{"compound": "Ag3SbTe3", "space_group": "No. 148", "method": "ML-r2SCAN shifted to the HSE06 gap + SOC", "predicted absorption threshold measured from the band-gap energy [eV]": 0.14}
{"compound": "Pd2Ag8Al14Ca7", "space_group": "No. 164", "method": "ML-r²SCAN", "specific heat at constant volume at 298 K [J/g·K]": 0.41}